crystal & symmetry & functional & hole effective mass [mₑ] \\
\hline
Sr₂PbSe₃ & P3̄m1 & ML-r2SCAN+rVV10 & 0.7 \\
CsBe2Al7Te7Br5F7 & Pmmn & ML-r2SCAN+rVV10 & 0.8 \\